Approximate values from a learned model for possibly hypothetical materials (not calculations):

According to ML-r2SCAN meta-GGA, YNi3Ga2 [C2221] has a rms Fermi velocity of 3.41 ×10⁵ m/s.
According to ML-r²SCAN+rVV10 shifted to the HSE06 gap, AuCs2PS4 [Pbcm] has a birefringence at long wavelengths of 0.173.